Estimates, from a fitted model

For each compound: ML-estimated mean atomic volume [Å³/atom]; ML-estimated enthalpy of formation from the elements [eV/atom]; ML-estimated bulk modulus K [GPa]; ML-estimated thermal conductivity λ [W/(cm K)]
Ho2GeBe2O7 = 10.9 -3.23 177 0.0443
LiFe2 = 13.0 0.08 83 0.230
Na3GaCl6 = 24 -1.85 19.9 0.0096
C8H7IO2Rh = 12.7 -0.15 11.2 0.0232
AlAgTeSe = 27 -0.57 50 0.0073
La4Te3 = 33 -1.50 52 0.0247
NdSr2ZnO6 = 13.9 -2.69 117 0.0185
ErMn2Ge2 = 17.2 -0.53 97 0.053